Surrogate-model predictions

Formula & Symmetry & Case & Theory & Remark & Result \\
\hline
monoclinic gallia & - & $\mathrm{C_{Ga}}$-$\mathrm{Ga_{i}}$ complex & estimated HSE06 hybrid DFT & shallow levels aren't counted & transition level above valence band (+2/+1) 3.82 eV \\
β-Si3N4 & P63/m & C on N's site next to Zn on Si's site & estimated HSE06 hybrid DFT & shallow levels aren't counted & transition level below conduction band (+2/+1) 5.07 eV \\
rutile SnO2 & P42/mnm & C on O's site next to Ga on Sn's site & surrogate HSE06 hybrid DFT & - & binding energy (positive if they attract) (C_O(+2) + Ga_Sn(-1) → C_O–Ga_Sn(+1)) 1.75 eV \\
bixbyite In2O3 & Ia-3 & Cu on In's site next to Zn on In's site & ML-estimated HSE06 hybrid DFT & shallow levels aren't counted & transition level above valence band (-1/-2) 1.87 eV \\